Within ML-DFT-r2SCAN, triclinic ordered Sr$_3$Mg$_{0.25}$Cd$_{0.75}$Ta$_2$O$_9$ (P$\bar{1}$, #2) is found to have an electron effective mass of 1.20 m_e.